# Machine-learning estimates for materials that may not exist (not first-principles results)

compound, space group, functional, direct absorption at 589 nm [per μm]
Sm2Cr4O15, P-1, ML-r²SCAN shifted to the HSE06 gap, 0.0